ML-r²SCAN predicts that a (11-20) slab of rhombohedral AgUS<sub>3</sub> in R-3, #148 (from the bulk band edges) has an ionization potential (IP) of 5.98 eV. ML-r2SCAN+U predicts that a (41-50) slab of rhombohedral Y<sub>2</sub>AgBiO<sub>6</sub> in R3, #146 (from the bulk band edges) has an ionization potential (IP) of 5.76 eV. ML-r²SCAN gives a (111) slab of cubic B in Fd-3m, #227 (from the bulk band edges) an ionization potential (IP) of 6.13 eV. ML-HSE gives a (011) slab of monoclinic K<sub>2</sub>SnF<sub>6</sub> in P2<sub>1</sub>/c, #14 (from the bulk band edges) an ionization potential (IP) of 9.71 eV. ML-HSE predicts that a (010) slab of monoclinic Sr<sub>2</sub>P<sub>2</sub>Se<sub>6</sub> in P2<sub>1</sub>/c, #14 (from the bulk band edges) has an ionization potential (IP) of 6.34 eV. ML-r²SCAN predicts that a (11-20) slab of hexagonal C<sub>5</sub>H<sub>6</sub>NO<sub>3</sub>P in P6<sub>3</sub>/mcm, #193 (from the bulk band edges) has an ionization potential (IP) of 6.42 eV. ML-r2SCAN+rVV10 predicts that the (001) surface of Rb2NaInP2 in Ibam (from the bulk band edges) has an ionization potential (IP) of 1.90 eV. ML-r²SCAN predicts that a (010) slab of triclinic NaSi<sub>19</sub>C<sub>18</sub>H<sub>15</sub> in P1, #1 (from the bulk band edges) has an ionization potential (IP) of 4.42 eV. ML-r²SCAN predicts that the (10-10) surface of NaTl3Cr2O8 in P-3m1 (from the bulk band edges) has an ionization potential (IP) of 6.11 eV. ML-HSE gives the (100) surface of NH4SnAcS4 in I-4 (from the bulk band edges) an ionization potential (IP) of 6.51 eV. ML-r2SCAN+U gives a (110) slab of monoclinic AlAg<sub>2</sub>PbF<sub>12</sub> in Cc, #9 (from the bulk band edges) an ionization potential (IP) of 9.08 eV. ML-r²SCAN gives a (001) slab of triclinic Sr<sub>3</sub>Ga<sub>4</sub>O<sub>9</sub> in P-1, #2 (from the bulk band edges) an ionization potential (IP) of 6.04 eV. ML-HSE gives a (0001) slab of trigonal Ac<sub>2</sub>O<sub>2</sub>S in P-3m1, #164 (from the bulk band edges) an ionization potential (IP) of 5.48 eV. ML-r²SCAN gives a (010) slab of monoclinic NiNb<sub>2</sub>O<sub>6</sub> in P2<sub>1</sub>/c, #14 (from the bulk band edges) an ionization potential (IP) of 7.64 eV. ML-HSE predicts that a (101) slab of tetragonal BaAu<sub>2</sub>O<sub>2</sub> in I4<sub>1</sub>/amd, #141 (from the bulk band edges) has an ionization potential (IP) of 4.04 eV. ML-HSE predicts that a (111) slab of tetragonal ordered SrSe<sub>0.5</sub>Te<sub>0.5</sub> in P4/mmm, #123 (from the bulk band edges) has an ionization potential (IP) of 4.90 eV. ML-HSE predicts that a (110) slab of triclinic ordered Ba<sub>3</sub>CaSi<sub>0.75</sub>Ge<sub>0.25</sub>O<sub>6</sub> in P-1, #2 (from the bulk band edges) has an ionization potential (IP) of 4.40 eV. ML-HSE predicts that a (010) slab of monoclinic CdB<sub>12</sub>H<sub>12</sub> in Cc, #9 (from the bulk band edges) has an ionization potential (IP) of 7.72 eV. ML-HSE gives a (001) slab of tetragonal KCaBi in P4/nmm, #129 (from the bulk band edges) an ionization potential (IP) of 3.02 eV. ML-r²SCAN gives the (100) surface of TlF2 in C2/c (from the bulk band edges) an ionization potential (IP) of 6.76 eV. ML-HSE gives a (10-10) slab of trigonal SrZn<sub>2</sub>P<sub>2</sub> in P-3m1, #164 (from the bulk band edges) an ionization potential (IP) of 3.03 eV. ML-r²SCAN gives a (010) slab of triclinic Sn<sub>5</sub>O<sub>2</sub>(PO<sub>4</sub>)<sub>2</sub> in P-1, #2 (from the bulk band edges) an ionization potential (IP) of 5.89 eV. ML-r²SCAN predicts that a (10-1) slab of monoclinic CaB<sub>2</sub>TeO<sub>6</sub> in P2<sub>1</sub>/c, #14 (from the bulk band edges) has an ionization potential (IP) of 6.56 eV. ML-HSE predicts that the (001) surface of ThO2 in Pbca (from the bulk band edges) has an ionization potential (IP) of 6.86 eV. ML-r2SCAN+rVV10 gives a (110) slab of tetragonal Cs<sub>3</sub>In<sub>2</sub>Ag<sub>3</sub>F<sub>12</sub> in I4<sub>1</sub>, #80 (from the bulk band edges) an ionization potential (IP) of 5.40 eV. ML-r²SCAN gives a (11-1) slab of monoclinic C<sub>4</sub>H<sub>2</sub>KN<sub>3</sub>O in P2<sub>1</sub>/c, #14 (from the bulk band edges) an ionization potential (IP) of 6.13 eV. ML-HSE gives a (001) slab of monoclinic Dy<sub>2</sub>WO<sub>6</sub> in P2/c, #13 (from the bulk band edges) (remark: 4f levels left out) an ionization potential (IP) of 7.45 eV. ML-r²SCAN predicts that the (110) surface of MgMoO4 in P2/c (from the bulk band edges) has an ionization potential (IP) of 8.38 eV. ML-HSE gives the (11-20) surface of CsRbCS3 in R-3 (from the bulk band edges) an ionization potential (IP) of 4.67 eV. ML-HSE predicts that a (110) slab of tetragonal AgTiS<sub>2</sub> in I-42d, #122 (from the bulk band edges) has an ionization potential (IP) of 5.72 eV. ML-r²SCAN gives the (001) surface of As2O5 in C2/c (from the bulk band edges) an ionization potential (IP) of 9.17 eV. ML-HSE gives a (201) slab of orthorhombic NiSbO(PO<sub>4</sub>) in P2<sub>1</sub>2<sub>1</sub>2<sub>1</sub>, #19 (from the bulk band edges) an ionization potential (IP) of 7.49 eV.